1. GdIn (Pm-3m): ML-PBEsol resistivity at 300 K 36.2 μΩ cm
2. Hf2TiPd4 (C2/c): ML-r2SCAN resistivity at 300 K 52 μΩ cm